Estimates from a network trained on simulations for real and hypothetical materials (not simulated directly).

We ran ML-r²SCAN on Cu3GaMgO6Sn(100) (C2, #5) and found that its ionization energy is 4.90 eV.
We ran ML-r²SCAN+U on AlLiO4Sb(102) (Pnma, #62) and found that its ionization energy is 5.69 eV.
When LuNaP2S6(032) (P-1, #2) is calculated with ML-r²SCAN, the ionization energy is 6.25 eV.
When Hg7H16C7SO4(10-1) (C2/c, #15) is calculated with ML-r²SCAN+rVV10, the ionization energy is 5.92 eV.
When the (100) surface of SrMgF4 (strontium magnesium fluoride) (Cmcm, #63) is calculated with ML-r²SCAN, the ionization energy is 7.72 eV.
When the (100) surface of PoI3Br3Cl6 (I4/m) is calculated with ML-r²SCAN+rVV10, the ionization energy is 6.96 eV.
When Be6GaGe3N17Si6(010) (Cmcm, #63) is calculated with ML-r²SCAN, the ionization energy is 6.01 eV.
We ran ML-r²SCAN on the (013) surface of Li22LaPo2Sb4As3 (Immm) and found that its ionization energy is 3.29 eV.
We ran ML-r²SCAN on the (01-15) surface of Sr3N2 (strontium nitride) (R3m, #160) and found that its ionization energy is 2.03 eV.
When Ca4CdO5(100) (Cmc21, #36) is calculated with ML-r²SCAN, the ionization energy is 4.34 eV.
We ran ML-r²SCAN on AuGeKS4(001) (P42/mnm, #136) and found that its ionization energy is 4.86 eV.
We ran ML-r²SCAN on GeK2Te4(11-1) (P21/c, #14) and found that its ionization energy is 4.60 eV.
We ran ML-r²SCAN on the (110) surface of AgFe4F14 (C2/c) and found that its ionization energy is 8.68 eV.
We ran ML-r²SCAN+rVV10 on the (021) surface of Ba4P2S (Cmce) and found that its ionization energy is 2.51 eV.
We ran ML-r²SCAN+rVV10 on the (021) surface of Sc2Ge2Te5 (Cm) and found that its ionization energy is 5.01 eV.
We ran ML-r²SCAN+rVV10 on the (010) surface of Pb(OH)N (Cmc21) and found that its ionization energy is 4.53 eV.
We ran ML-r²SCAN+U+rVV10 on AsGeNi2O7Rb(1-10) (P-3, #147) and found that its ionization energy is 5.64 eV.
We ran ML-r²SCAN+rVV10 on the (010) surface of CuGePTe (Pca21) and found that its ionization energy is 4.62 eV.
We ran ML-r²SCAN on the (110) surface of HfO2 (hafnium dioxide) (C2/m, #12) and found that its ionization energy is 7.11 eV.
When BiCGaO5(100) (Pbcm, #57) is calculated with ML-r²SCAN+rVV10, the ionization energy is 6.84 eV.
When calcium ferrite-type NaO4ScTi(010) is calculated with ML-r²SCAN, the ionization energy is 6.19 eV.
When AlGeTe(10-14) (R-3m, #166) is calculated with ML-r²SCAN, the ionization energy is 5.02 eV.
We ran ML-r²SCAN+rVV10 on C7H15ClN2O4(011) (P1, #1) and found that its ionization energy is 6.18 eV.
We ran ML-r²SCAN+U on the (10-10) surface of (NH4)2MnF6 (P63mc) and found that its ionization energy is 8.14 eV.
When CaFeInO4(010) (P-1, #2) is calculated with ML-r²SCAN, the ionization energy is 5.05 eV.
When Mg2N4SnTh(102) (I-42m, #121) is calculated with ML-r²SCAN, the ionization energy is 3.91 eV.
When Bi2MnNb2O9(105) (I4/mmm, #139) is calculated with ML-r²SCAN, the ionization energy is 5.17 eV.
When Cr2MnSe4(10-1) (C2/m, #12) is calculated with ML-r²SCAN, the ionization energy is 5.35 eV.
We ran ML-r²SCAN on PRb2Te2(010) (C2/m, #12) and found that its ionization energy is 3.83 eV.
We ran ML-r²SCAN on the (201) surface of LiKZn4Al2O8 (P21) and found that its ionization energy is 5.19 eV.
We ran ML-r²SCAN on the (110) surface of Cs2PtSe12 (P213) and found that its ionization energy is 4.70 eV.
When Ag5SbSe4(100) (Cmc21, #36) is calculated with ML-r²SCAN+rVV10, the ionization energy is 5.34 eV.